compound & functional & energy per unit interface area [J/m²] \\
\hline
Hf$_{2}$Pd in contact with Ga$_{2}$AsP(001) & ML-r²SCAN & 0.15 \\
AuSb$_{2}$ in contact with ZnS(110) & ML-r²SCAN & 0.90 \\
ZrBi in contact with AlGaN$_{2}$(10$\bar{1}$0) & ML-r²SCAN & 0.20 \\
ZrRu in contact with Si(111), with segregated P & ML-r²SCAN & 0.29 \\
NbB on GaSb(001) & ML-r²SCAN & 1.62 \\
TaNi3 on Si(111), with segregated Se & ML-r²SCAN & 0.21 \\
HfW$_{2}$ in contact with InAs(100) & ML-r²SCAN & 0.49 \\
ZrVSi on AlGaSb2(001) & ML-r²SCAN & 0.47 \\
CaSi on Ga2AsP(110) & ML-r²SCAN & -0.40 \\
Mo$_{2}$N in contact with Si(111), with segregated Ba & ML-r²SCAN & 0.61 \\
HfSn in contact with CdZnTe$_{2}$(110) & ML-r²SCAN & 0.47 \\
ScCo in contact with SiGe(100) & ML-r²SCAN & -0.08 \\
MoNi$_{4}$ in contact with GaN(0001) & ML-r²SCAN & 2.07 \\
Ti$_{2}$AlN in contact with InAs(110) & ML-r²SCAN & -0.47 \\
PdSi in contact with c-BN(110) & ML-r²SCAN & 3.60 \\
TiPt$_{3}$ in contact with Si(100), with segregated B & ML-r²SCAN & 0.24 \\
Hf5Ga3 on diamond(001) & ML-r²SCAN & 3.20 \\
Yb$_{3}$Si$_{5}$ in contact with AlGaN$_{2}$(000$\bar{1}$) & ML-r²SCAN & 1.02 \\
ErZn$_{12}$ in contact with InGaP$_{2}$(001) & ML-r²SCAN & 0.42 \\
Hf$_{2}$Si in contact with diamond(100) & ML-r²SCAN & 3.58 \\
Zr$_{5}$Ge$_{3}$ in contact with AlGaN$_{2}$(10$\bar{1}$0) & ML-r²SCAN & 0.75 \\
YGa2 on BP(110) & ML-r²SCAN & 1.20 \\
Y$_{5}$Si$_{3}$ in contact with diamond(100) & ML-r²SCAN & 3.45 \\
ScIr2 on c-BN(001) & ML-r²SCAN & 3.15 \\
CoSi in contact with 3C-SiC(100) & ML-r²SCAN & 2.17 \\
Be5Au on In2AsP(001) & ML-r²SCAN & 0.75 \\
CaGe in contact with Ge(110) & ML-r²SCAN & 0.54 \\
Tm on AlP(110) & ML-r²SCAN & -1.90 \\
K in contact with GaN(0001) & ML-r²SCAN & 1.71 \\
TiTe in contact with GaAs(100) & ML-r²SCAN & 0.19 \\
LaPt5 on InGaP2(001) & ML-r²SCAN & 0.09 \\
WIr in contact with GaN(0001) & ML-r²SCAN & 2.19 \\